Surrogate-model predictions

estimated r²SCAN+rVV10 gives Ra(100) grown on BeTe(100) (remark: this method failed a lab check: work of separation) a work of separation of 0.96 J/m².
estimated r²SCAN+rVV10 predicts that HfGe2(010) grown on GeSe(001) (remark: this method failed a lab check: work of separation) has a work of separation of 1.46 J/m².
estimated r²SCAN+rVV10 predicts that Hf(0001) grown on SrGa4O7(100) (remark: this method failed a lab check: work of separation) has a work of separation of 3.51 J/m².
estimated r²SCAN+rVV10 gives Li(110) deposited on PbWO4(001) (remark: this method failed a lab check: a work of adhesion's change between two substrates) a work of separation of 1.47 J/m².